Machine-learning estimates, not calculations

{"compound": "tetragonal Ta₂Se(001) deposited on hexagonal cadmium sulfide (101̄0)", "method": "estimated r2SCAN+rVV10", "remark": "this method failed a lab check: work of separation", "ideal work of separation (W_sep) [J/m²]": 0.4}
{"compound": "Fm-3m TaC(100) on R-3c CaCO3(21-34)", "method": "estimated r2SCAN+rVV10", "remark": "this method failed a lab check: work of separation", "ideal work of separation (W_sep) [J/m²]": 0.9}